# Output of a DFT surrogate for real and hypothetical materials (not simulated directly)

crystal; symmetry; functional; energy separation to the next conduction band [eV]
TaSr2Li3O6; Fddd; ML-DFT-r2SCAN; 0.12